Estimates, from a fitted model

Columns: ML-estimated bulk modulus [GPa]; ML-estimated formation energy [eV/atom]; ML-estimated Debye temperature θ_D [K]; ML-estimated shear modulus [GPa]
KGaBH7 10.7, -0.17, 260, 6.4
CoCsS2 28.9, -0.88, 200, 14.0
Li0.7Fe0.7Co0.3O2 127, -1.79, 510, 60
VCN3 66, -0.24, 460, 34.2
FeHNi2O3 139, -1.19, 440, 50.0
MnGa2F8 65, -2.92, 400, 32.4
AlCY2 84, -0.54, 400, 51
As2CrFe2 110, -0.22, 330, 52
BaEu3As2.6 42.5, -1.43, 210, 26.4
Bi3GdHfNiZr6 98, -0.58, 240, 51
Cl2FeI3Tl3 18.1, -0.78, 110, 7.7
Al2Fe3S12Si3 53, -0.92, 360, 29.3
Cu3Pt7 237, -0.07, 290, 76
B13Sn2 143, 0.06, 670, 99
Ba2FeIrO6 151, -2.11, 360, 60
HInSe8Si3 21.4, -0.51, 190, 11.4
Al1.99Mg0.08Cu0.555Fe0.18Zn0.185O4 206, -2.89, 730, 96
BaIn6Ni3O18Ta2 176, -2.16, 420, 75
Ca4Nb2O 55, -0.84, 300, 28.7
GdO3Rh 191, -2.45, 410, 79
O16PbRe2Se2Sr2 49.2, -1.71, 250, 22.2
B4H0.1C0.9 227, -0.12, 1400, 177
BEu2 26.2, -0.30, 160, 14.7
K2Ba2NiSe2O2 36.9, -1.86, 200, 18.5